Machine-learning estimates, not calculations

Task: estimate the ML-predicted r2SCAN+rVV10 result for SnSe (010) [Cmcm] deposited on PbFCl-type NdSF (001).
Answer: work of interfacial separation 0.4 J m⁻²

Task: estimate the ML-predicted r2SCAN+rVV10 result for R3m RbIO3(11-20) on P42/mnm MgSb2O6(100).
Answer: work of interfacial separation 0.9 J m⁻²

Q: What does ML-predicted r2SCAN+rVV10 give for antiperovskite Ti3InN (100) deposited on hexagonal CrSi2 (10-10) (remark: this method failed a lab check: work of separation)?
A: The work of interfacial separation is 3.9 J m⁻².

Q: What does ML-predicted r2SCAN+rVV10 give for trigonal Ta2C (0001) deposited on cubic HfB12 (111)?
A: The work of interfacial separation is 8.1 J m⁻².

Task: estimate the ML-predicted r2SCAN+rVV10 result for RuAl(110) on ZrSiO4(100) (zircon structure) (remark: this method failed a lab check: a work of adhesion's change between two substrates).
Answer: work of separation (WoS) 1.1 J m⁻²

Q: What does ML-predicted r2SCAN+rVV10 give for Fm-3m TiN(100) on R-3m Bi4Se3(0001)?
A: The work of interfacial separation is 0.6 J m⁻².

Task: estimate the ML-predicted r2SCAN+rVV10 result for orthorhombic TcP3 (100) deposited on ε-ZnO2H2 (001).
Answer: work of interfacial separation 1.3 J m⁻²

Q: What does ML-predicted r2SCAN+rVV10 give for trigonal BaMg2Sb2 (0001) deposited on hexagonal MoTe2 (0001)?
A: The work of interfacial separation is 0.4 J m⁻².

Q: What does ML-predicted r2SCAN+rVV10 give for hexagonal Be (0001) deposited on α-Ge3N4 (10-10) (remark: this method failed a lab check: work of separation)?
A: The work of interfacial separation is 2.5 J m⁻².

Task: estimate the ML-predicted r2SCAN+rVV10 result for orthorhombic TiSi (210) deposited on fcc Cu (100).
Answer: work of interfacial separation 3.2 J m⁻²

Q: What does ML-predicted r2SCAN+rVV10 give for P-3m1 Ta2C(0001) on P6222 NbGe2(0001)?
A: The work of interfacial separation is 4.7 J m⁻².

Q: What does ML-predicted r2SCAN+rVV10 give for tetragonal Zr5Te4 (110) deposited on hexagonal V2AlC (0001)?
A: The work of interfacial separation is 2.5 J m⁻².

Q: What does ML-predicted r2SCAN+rVV10 give for the Ca (111)/niobium monoxide-structured NbO (110) interface (remark: this method has passed no lab check, and failed one on pairs that react)?
A: The work of separation (WoS) is 2.4 J m⁻².

Task: estimate the ML-predicted r2SCAN+rVV10 result for the Co (0001)/ZrO2 (100) (polar orthorhombic hafnia type) interface (remark: this method failed a lab check: a work of adhesion's change between two substrates).
Answer: work of separation (WoS) 1.5 J m⁻²

Q: What does ML-predicted r2SCAN+rVV10 give for Fm-3m NiSi2(111) on P4/nmm Bi2OS2(001) (remark: this method failed a lab check: work of separation)?
A: The work of interfacial separation is 0.5 J m⁻².

Task: estimate the ML-predicted r2SCAN+rVV10 result for hcp Os (0001) deposited on AuCu3-type TmIn3 (110).
Answer: work of interfacial separation 3.1 J m⁻²

Task: estimate the ML-predicted r2SCAN+rVV10 result for the W (110)/CrB-structured NbB (111) interface (remark: this method has passed no lab check, and failed one on pairs that react).
Answer: work of separation (WoS) 5.3 J m⁻²

Q: What does ML-predicted r2SCAN+rVV10 give for I4/mcm Ta5Si3(110) on Fm-3m DyH2(110)?
A: The work of interfacial separation is 2.6 J m⁻².

Q: What does ML-predicted r2SCAN+rVV10 give for hexagonal TaSi2 (10-11) deposited on bcc W (110)?
A: The work of interfacial separation is 4.5 J m⁻².

Task: estimate the ML-predicted r2SCAN+rVV10 result for β′-TaRu (110) deposited on trigonal Ti6O (0001).
Answer: work of interfacial separation 4.9 J m⁻²

Task: estimate the ML-predicted r2SCAN+rVV10 result for orthorhombic Te2SO7 (010) deposited on cubic RbCaF3 (100).
Answer: work of interfacial separation 0.2 J m⁻²

Q: What does ML-predicted r2SCAN+rVV10 give for cubic Pd13Te3 (111) deposited on trigonal Sb2Te (0001)?
A: The work of interfacial separation is 2 J m⁻².

Task: estimate the ML-predicted r2SCAN+rVV10 result for Fm-3m NbC(100) on Pm-3m LaPb3(100).
Answer: work of interfacial separation 1.4 J m⁻²

Task: estimate the ML-predicted r2SCAN+rVV10 result for Cmcm FeAl6(001) on Pm-3m ThRh3(110).
Answer: work of interfacial separation 5.3 J m⁻²

Task: estimate the ML-predicted r2SCAN+rVV10 result for I4/mmm In(001) on Cmcm CaAg(111).
Answer: work of interfacial separation 1.5 J m⁻²

Task: estimate the ML-predicted r2SCAN+rVV10 result for Ga(010) on PbO(001) (litharge structure) (remark: this method failed a lab check: a work of adhesion's change between two substrates).
Answer: work of separation (WoS) 0.4 J m⁻²

Q: What does ML-predicted r2SCAN+rVV10 give for β-W (110) deposited on cubic NaBr (110) (remark: this method failed a lab check: work of separation)?
A: The work of interfacial separation is 0.7 J m⁻².

Q: What does ML-predicted r2SCAN+rVV10 give for Cmc21 WP2(010) on P63/mmc Ti2AlN(0001)?
A: The work of interfacial separation is 3.5 J m⁻².

Task: estimate the ML-predicted r2SCAN+rVV10 result for Cmcm Fe3Al2Si4(001) on R-3m LiPb(10-11).
Answer: work of interfacial separation 1.8 J m⁻²

Q: What does ML-predicted r2SCAN+rVV10 give for hexagonal Pd2Ge (10-10) deposited on ZrSi2-type HfGe2 (010)?
A: The work of interfacial separation is 2.9 J m⁻².

Q: What does ML-predicted r2SCAN+rVV10 give for ε-GaSe (0001) deposited on benitoite-type BaTiSi3O9 (0001)?
A: The work of interfacial separation is 0.3 J m⁻².

Q: What does ML-predicted r2SCAN+rVV10 give for rock-salt ThSe (100) deposited on cubic GaSb (110) (remark: this method failed a lab check: work of separation)?
A: The work of interfacial separation is 1.2 J m⁻².